Surrogate-model predictions

crystal; space group; system; theory; remark; result
α-quartz silicon dioxide; -; P_Si–Se_O pair; surrogate HSE06; -; association energy (P_Si (q = +1) + Se_O (q = 0) -> (P_Si-Se_O) (q = +1), energy cost of separating the pair) 0.36 eV
HfSiO4; I41/amd; Te on O's site next to Zn on Hf's site; ML-estimated HSE06; shallow levels aren't counted; (+2/+4) transition level above the valence band 0.41 eV
cubic zinc telluride; F-43m; iron–vacancy pair moving on the zinc sublattice, zinc-blende, -1 charge state; ML-estimated r2SCAN; -; migration barrier 1.29 eV
monoclinic hafnium dioxide; P2₁/c; Fe_Hf–Mnᵢ pair; ML-estimated HSE06; -; association energy (Fe_Hf (q = -1) + Mnᵢ (q = +4) -> (Fe_Hf-Mnᵢ) (q = +3), energy cost of separating the pair) 1.7 eV
bromellite (beryllia); -; Hf_Be–Na_Be pair; ML-estimated HSE06; shallow levels aren't counted; (0/+1) donor level above the valence band 7.1 eV
wurtzite ZnO; -; B on Zn's site next to interstitial H; ML-estimated HSE06; -; association energy (B_Zn (q = +1) + Hᵢ (q = +1) -> (B_Zn-Hᵢ) (q = +2), energy cost of separating the pair) 0.05 eV
diamond cubic Si; Fd-3m; Ag on Si's site next to N on Si's site; ML-HSE06; -; association energy (neutral defects, energy cost of separating the pair) 1.88 eV
cubic Sc2O3; Ia-3; Be on Sc's site next to Cl on O's site; estimated HSE06; -; association energy (neutral defects, energy cost of separating the pair) 5.93 eV
ceria (CeO2); Fm-3m; Se on O's site next to interstitial Na; ML-predicted HSE06; -; association energy (neutral defects, energy cost of separating the pair) 0.24 eV
beta-gallia; -; C_Ga–C_O pair; surrogate HSE06; shallow levels aren't counted; (+3/+5) transition level below the conduction band 2.41 eV
4H-SiC; P63mc; Pd on C's site next to Si on C's site; ML-estimated HSE06; -; association energy (Pd_C (q = +1) + Si_C (q = 0) -> (Pd_C-Si_C) (q = +1), energy cost of separating the pair) 0.55 eV
alpha-aluminium oxide; R-3c; Ca_Al–Sn_Al pair; ML-predicted HSE06; -; association energy (Ca_Al (q = -1) + Sn_Al (q = +1) -> (Ca_Al-Sn_Al) (q = 0), energy cost of separating the pair) 0.62 eV
cubic indium(III) phosphide; F-43m; Ta_In–Beᵢ pair; ML-predicted HSE06; shallow levels aren't counted; (0/+1) donor level above the valence band 1.32 eV
monoclinic zirconium oxide; P2₁/c; Ni_Zr–V_Zr pair; ML-HSE06; shallow levels aren't counted; (-4/-3) transition level above the valence band 2.3 eV
sphalerite (zinc(II) sulfide); -; Zr_Zn–Fᵢ pair; ML-predicted HSE06; -; association energy (Zr_Zn (q = 0) + Fᵢ (q = -1) -> (Zr_Zn-Fᵢ) (q = -1), energy cost of separating the pair) 0.47 eV
wurtzite aluminum nitride; -; V_Al–V_Al pair; ML-predicted HSE06; -; association energy (neutral defects, energy cost of separating the pair) 0.84 eV
rutile germanium oxide; P4₂/mnm; La_Ge–Fᵢ pair; ML-estimated HSE06; -; association energy (Fermi energy at the valence band edge, energy cost of separating the pair) 0.98 eV
cubic boron nitride; F-43m; Al_B–Liᵢ pair; ML-estimated HSE06; -; association energy (Fermi energy at mid-gap, energy cost of separating the pair) 0.2 eV
zinc-blende aluminum arsenide; F-43m; Re_Al–V_Al pair; ML-HSE06; -; association energy (neutral defects, energy cost of separating the pair) 1.34 eV
wurtzite gallium(III) nitride; P6₃mc; Hf_Ga–Hᵢ pair; surrogate HSE06; -; association energy (Hf_Ga (q = +1) + Hᵢ (q = -1) -> (Hf_Ga-Hᵢ) (q = 0), energy cost of separating the pair) 1.19 eV
zinc-blende cadmium telluride; -; Cd_Te–N_Te pair; ML-predicted HSE06; -; association energy (Fermi energy at mid-gap, energy cost of separating the pair) 0.94 eV
tetragonal zirconium orthosilicate; I4₁/amd; Znᵢ diffusion, zircon-type, neutral; estimated r2SCAN; -; migration barrier 0.33 eV
diamond (carbon); -; B_C–Hᵢ pair; surrogate HSE06; shallow levels aren't counted; (-1/0) acceptor level above the valence band 3.82 eV
Y2O3; Ia-3; Cl migration by the vacancy mechanism, bixbyite, on O's site, paired with a vacancy of O, charge +3; estimated r2SCAN; -; migration barrier 1.55 eV